# Output of a DFT surrogate for possibly hypothetical materials (not calculations)

Crystal & Space group & Functional & Plasma frequency [eV] \\
\hline
RuNi₂Ti₃ & P4/mmm & ML-r2SCAN meta-GGA & 3.83 \\
Y₈C₃OS₄ & P3̄m1 & ML-r2SCAN meta-GGA & 3.40 \\
BiBaSb & Cmcm & ML-r²SCAN+rVV10 & 4.16 \\
Cr₂FeMnSe₆ & R3 & ML-r2SCAN meta-GGA & 1.00 \\